Sc5Co2Si in I4/mcm by ML-DFT (r2SCAN) -> interband ε_2 at 0.5 eV 57
Ga2Ru3Hf3P in P-62m, #189 by ML-DFT (r2SCAN) -> interband ε_2 at 0.5 eV 16.1
Ir5Ga3Sc4Y3 in P4/mmm, #123 by ML-DFT (r2SCAN) -> interband ε_2 at 0.5 eV 52
Cu2IrBaGe in P4/mmm, #123 by ML-DFT (r2SCAN) -> interband ε_2 at 0.5 eV 5.4
Zr6O in P-31m by ML-DFT (r2SCAN) -> interband ε_2 at 0.5 eV 52
Ag2Ta4MgN3 in P1, #1 by ML-DFT (r2SCAN) -> interband ε_2 at 0.5 eV 41.2
Ir4MgLa2Sb3 in P-4m2, #115 by ML-DFT (r2SCAN) -> interband ε_2 at 0.5 eV 39.7
HfMn3Zn3Co3Ge3Pt3 in F-43m, #216 by ML-DFT (r2SCAN) -> interband ε_2 at 0.5 eV 39.6
Zn3PdAg4Ba2 in P-4m2, #115 by ML-DFT (r2SCAN) -> interband ε_2 at 0.5 eV 71
AuFe2Sc in I4/mmm, #139 by ML-DFT (r2SCAN) -> interband ε_2 at 0.5 eV 46
In2Ni in Fm-3m, #225 by ML-DFT (r2SCAN) -> interband ε_2 at 0.5 eV 34.7
InSrAs in P2_1/m, #11 by ML-r2SCAN+rVV10 -> interband ε_2 at 0.5 eV 4.7
GaNiSr3 in Cmcm, #63 by ML-r2SCAN+rVV10 -> interband ε_2 at 0.5 eV 57
GaIn4Ti5 in P4/mmm, #123 by ML-DFT (r2SCAN) -> interband ε_2 at 0.5 eV 37.2
GdTi2Zn6SiPt3 in Cm, #8 by ML-DFT (r2SCAN) -> interband ε_2 at 0.5 eV 49
La3Ni2O6 in I4/mmm by ML-r2SCAN+U -> interband ε_2 at 0.5 eV 1.44
GaAuV2 in P4/mmm, #123 by ML-DFT (r2SCAN) -> interband ε_2 at 0.5 eV 28.6
Sr2RhCu in R3m by ML-r2SCAN+rVV10 -> interband ε_2 at 0.5 eV 54
CrNi2 in Immm by ML-DFT (r2SCAN) -> interband ε_2 at 0.5 eV 75
Sr3Rh2Zn4 in C2/m by ML-DFT (r2SCAN) -> interband ε_2 at 0.5 eV 58
Pd3IrGaZn7Nb in P3m1, #156 by ML-DFT (r2SCAN) -> interband ε_2 at 0.5 eV 65
ZnLuSi2 in Cmcm, #63 by ML-DFT (r2SCAN) -> interband ε_2 at 0.5 eV 49
La2C in R-3m, #166 by ML-r2SCAN+rVV10 -> interband ε_2 at 0.5 eV 24.9
CuGa9Ta2 in P4/mmm, #123 by ML-DFT (r2SCAN) -> interband ε_2 at 0.5 eV 60